# Surrogate-model predictions (not first-principles results)

[ML-HSE] Ba₃Hg₉Br₈F₁₆ [Pbcm, no. 57]: high-frequency dielectric constant ε∞ = 3.42
[ML-HSE06+SOC] InₓGa₁₋ₓAs (x = 0.8125)/AlₓGa₁₋ₓSb (x = 0.9375) heterojunction (substrate: In₀.₇₅Al₀.₂₅As(001)) (remark: this method failed a lab check): conduction band offset of the second layer with respect to the first layer = 1.18 eV
[an ML model of a dielectric-dependent hybrid+SOC] β-Al1.5In0.25Ga0.25O3/β-Al0.5In0.5GaO3 on β-AlGaO3(010) (remark: this method failed a lab check): conduction band offset of the second layer with respect to the first layer = -1.16 eV
[ML-r²SCAN+rVV10] BaGa2SiS6 [P1] (remark: without LO-TO splitting): highest phonon wavenumber at q = 0 (without LO–TO splitting) = 532 cm^-1
[ML-HSE] Se₁₁H₁₂Cl₂O₄ [C2, no. 5]: estimated bandgap energy = 2.52 eV
[ML-r²SCAN+D4] NaCl [Pm-3m], temperature: 300: average LTC at 300 K excluding isotope scattering, from r2SCAN Boltzmann transport calculations = 2.01 W/m·K
[ML-r²SCAN+rVV10] bilayer Sr₂CuO₂Br₂ (remark: this method failed a lab check): W_sep = 0.297 J m⁻²
[ML-r²SCAN+rVV10] bilayer NbCoTe₄ (remark: this method failed a lab check): W_sep = 0.365 J m⁻²
[ML-HSE] ScAl7V24O72 [P-1]: estimated bandgap energy = 3.92 eV
[ML-r²SCAN and r²SCAN+rVV10] HoTeI [Pmmn, no. 59]: static relative permittivity = 10.7
[ML-r²SCAN+rVV10] K₂RaBr₆ [P1̄, no. 2]: CBM effective mass = 5.3 m_e
[ML-r²SCAN with HSE06 band edges] H-terminated diamond (110)/Ti₂AlC interface (remark: this method failed a lab check): n-type barrier height = 4.91 eV
[ML-r²SCAN, quasi-harmonic to first order] Cu₅Ge [R32, no. 155]: mean linear thermal expansion coefficient at 300 K from r2SCAN = 18.7 10⁻⁶/K
[ML-r²SCAN] interface between MoTa and a-HfO₂, with 7 interfacial O atoms per nm² (remark: a learned potential made the glass): unrelaxed work of separation = 3.00 J m⁻²
[ML-r²SCAN] La2Ga3Si9Ge [P-3m1]: estimated bandgap energy = 0.00 eV
[ML-r²SCAN] Na₆AcZn₃Br₁₅ [Cmc2₁, no. 36]: bulk modulus B0 = 16.4 GPa